Calculated results with some random noise added

According to approximate HSE06, the B_Ga-Li_Ga complex in wurtzite GaN has a complex binding energy with E_F at the conduction band's bottom of 0.16 eV.
At the approximate HSE06 level, a complex of La on the Al sublattice and an extra Cu atom between lattice sites at nearest-neighbour separation in α-Al2O3 (remark: La_Al–Cu_i(+2) is lower with its parts further apart) shows a binding energy of the pair in charge state +2 of -0.03 eV.